Learned estimates of DFT results for materials that may not exist (not first-principles results)

compound; symmetry; case; method; vacuum work function [eV]
Rb2Fr2Te; Pbam; (010) slab; ML-r2SCAN+rVV10; 1.95
Nb2ZrBa6Te3S6O3; Fm-3m; (111) slab; ML-r2SCAN meta-GGA; 3.37
Fe2BiSc; Fm-3m; (110) slab; ML-r2SCAN meta-GGA; 3.86
Nb5MoRu2; P-4m2; (210) surface; ML-r2SCAN meta-GGA; 4.01